According to ML-r²SCAN+rVV10, Fr4KBr5 [I4/m] has an energy separation ΔE to the next valence band of 0.000 eV. At the ML-r²SCAN+rVV10 level, CsRb$_2$TaSe$_4$ [#121] shows an energy separation ΔE to the next valence band of 0.003 eV. At the ML-r²SCAN+rVV10 level, monoclinic UH2Br2 [C2/m] shows an energy separation ΔE to the next valence band of 0.035 eV. At the ML-DFT (r2SCAN) level, Al$_2$ZnCdGa$_2$S$_8$ [#14] shows an energy separation ΔE to the next valence band of 0.001 eV. At the ML-r²SCAN+rVV10 level, Li2CaCeCl8 [P-1] shows an energy separation ΔE to the next valence band of 0.100 eV. According to ML-DFT (r2SCAN), Ca$_5$NbN$_5$ [#57] has an energy separation ΔE to the next valence band of 0.002 eV. According to ML-r²SCAN+rVV10, Sr$_3$AlAs$_3$ [#62] has an energy separation ΔE to the next valence band of 0.002 eV. According to ML-r²SCAN+rVV10, Ca4AsBr5 [Cmmm] has an energy separation ΔE to the next valence band of 0.374 eV. According to ML-DFT (r2SCAN), Gd$_4$Y$_2$O$_4$S$_5$ [#1] has an energy separation ΔE to the next valence band of 0.106 eV. At the ML-DFT (r2SCAN) level, Ca$_3$GaN$_3$ [#176] shows an energy separation ΔE to the next valence band of 0.006 eV. According to ML-DFT (r2SCAN), SrPdF$_6$ [#166] has an energy separation ΔE to the next valence band of 0.084 eV. At the ML-r²SCAN+rVV10 level, Tl$_2$HgCl$_8$ [#12] shows an energy separation ΔE to the next valence band of 0.017 eV.